Rough figures, taken from calculations and perturbed at random.

Approximate HSE06 + SOC predicts the conduction-band offset (Zn0.5625Cd0.4375Se minus In0.5625Al0.4375As) for Al0.4375In0.5625As/Cd0.4375Zn0.5625Se on a (110) InP substrate (remark: this method failed a lab check: barrier for electrons) to be about -0.42 eV.
[approximate HSE06 + SOC] The conduction-band offset (AlAs minus AlAs0.875Sb0.125) for AlAs0.875Sb0.125/AlAs on AlAs0.875Sb0.125(001) is -0.02 eV.
In the approximate HSE06 + SOC description of Al0.9375In0.0625As/In0.0625Al0.9375As0.5P0.5 on a (001) GaAs substrate, the conduction-band offset (In0.0625Al0.9375As0.5P0.5 minus In0.0625Al0.9375As) is about -0.31 eV.
We report the approximate HSE06 + SOC conduction-band offset (AlP minus Zn0.625Mg0.375S) for Mg0.375Zn0.625S/AlP on a (110) AlP substrate (remark: this method failed a lab check: barrier for electrons) as about -0.41 eV.
This section concerns Bi0.5La0.5InO3/KTaO3 on a (001) KTaO3 substrate (remark: this method failed a lab check: barrier for electrons), whose conduction-band offset (KTaO3 minus La0.5Bi0.5InO3) in approximate dielectric-dependent hybrid + SOC is -0.90 eV.
The value we adopt for the approximate dielectric-dependent hybrid + SOC conduction-band offset (La0.5Bi0.5LuO3 minus LaSc0.25In0.75O3) of LaIn0.75Sc0.25O3/Bi0.5La0.5LuO3 on a (001) La0.5Bi0.5LuO3 substrate (remark: this method failed a lab check: barrier for electrons) is -0.5 eV.
The conduction-band offset (In0.125Ga0.875Sb minus AlSb) that approximate HSE06 + SOC assigns to AlSb/Ga0.875In0.125Sb on a (001) AlSb substrate is -0.87 eV.
What does approximate dielectric-dependent hybrid + SOC give for the conduction-band offset (LaScO3 minus LaLuO3) of LaLuO3/LaScO3 on a (001) BaSnO3 substrate (remark: this method failed a lab check: barrier for electrons)? -0.68 eV.
We report the approximate HSE06 + SOC conduction-band offset (InAs minus Zn0.875Cd0.125Se0.1875Te0.8125) for Zn0.875Cd0.125Se0.1875Te0.8125/InAs on InAs(110) (remark: this method failed a lab check: barrier for electrons) as -1.2 eV.
According to approximate HSE06 + SOC, the conduction-band offset (Al0.25Ga0.75As minus Al0.25Ga0.75As0.625P0.375) for Al0.25Ga0.75As0.625P0.375/Al0.25Ga0.75As on GaAs(001) equals about -0.15 eV.
In approximate HSE06 + SOC, the conduction-band offset (Al0.875Ga0.125As minus In0.3125Al0.4375Ga0.25As) associated with In0.3125Al0.4375Ga0.25As/Ga0.125Al0.875As on a (001) GaAs substrate is about -0.13 eV.
Based on approximate HSE06 + SOC, the conduction-band offset (GaP minus GaP0.8125Sb0.1875) for GaSb0.1875P0.8125/GaP on a (001) GaP substrate is estimated at 0.21 eV.
The predicted conduction-band offset (Al0.3125Ga0.6875Sb minus Al0.5625Ga0.4375As0.0625Sb0.9375) for Al0.5625Ga0.4375As0.0625Sb0.9375/Al0.3125Ga0.6875Sb on AlAs0.0625Sb0.9375(001), using approximate HSE06 + SOC, is -0.15 eV.
